{"formula": "(N2H6)(HPO3F)2", "sg": "C2/c", "xc": "ML-r2SCAN+rVV10", "minimal lattice thermal conductivity (k_min) [W/(m K)]": 1.2}